Estimates for ideal, clean interfaces

## tetragonal Ta$_2$Se(001)/orthorhombic SrCaGe(100) interface
ML-predicted r2SCAN+rVV10 results
remark: this method failed a lab check: work of separation
work of separation W$_{sep}$: 0.74 J m⁻²

## hexagonal ScB$_2$(0001)/monoclinic InGa$_3$N$_4$(010) [wurtzite (11-20)] interface
ML-predicted r2SCAN+rVV10 results
remark: this method failed a lab check: work of separation
work of separation W$_{sep}$: 3.25 J m⁻²

## Zn(0001)/SrO(001) (rock salt structure)
ML-predicted r2SCAN+rVV10 results
remark: this method failed a lab check: a work of adhesion's change between two substrates
work of separation W$_{sep}$: 0.79 J m⁻²

## MAX-phase Ti$_2$GaN(0001)/trigonal BeF$_2$(10$\bar{1}$0) interface
ML-predicted r2SCAN+rVV10 results
remark: this method failed a lab check: work of separation
work of separation W$_{sep}$: 1.51 J m⁻²

## Fd-3m C(111) on R-3 ZnTiO3(0001)
ML-predicted r2SCAN+rVV10 results
work of separation W$_{sep}$: 0.72 J m⁻²

## orthorhombic RuB$_2$(100)/TiO$_2$(100) [P4$_2$/mnm] interface
ML-predicted r2SCAN+rVV10 results
remark: this method failed a lab check: work of separation
work of separation W$_{sep}$: 1.39 J m⁻²

## β′-NbRu(111)/zircon-type NbBO$_4$(110) interface
ML-predicted r2SCAN+rVV10 results
remark: this method failed a lab check: work of separation
work of separation W$_{sep}$: 2.4 J m⁻²

## hcp Er(10$\bar{1}$1)/hexagonal K$_3$Bi(10$\bar{1}$0) interface
ML-predicted r2SCAN+rVV10 results
remark: this method failed a lab check: work of separation
work of separation W$_{sep}$: 0.79 J m⁻²

## rutile IrO$_2$(110)/orthorhombic LaRh(001) interface
ML-predicted r2SCAN+rVV10 results
work of separation W$_{sep}$: 3.32 J m⁻²

## Pm-3m ScAl3(100) on P63/mmc WSe2(0001)
ML-predicted r2SCAN+rVV10 results
remark: this method failed a lab check: work of separation
work of separation W$_{sep}$: 0.54 J m⁻²

## hexagonal Nb$_2$AlC(0001)/rhombohedral Pt$_3$Te$_4$(0001) interface
ML-predicted r2SCAN+rVV10 results
work of separation W$_{sep}$: 2.72 J m⁻²

## rhombohedral Ni$_3$S$_2$(10$\bar{1}$1)/L12 NbRh$_3$(100) interface
ML-predicted r2SCAN+rVV10 results
work of separation W$_{sep}$: 3.19 J m⁻²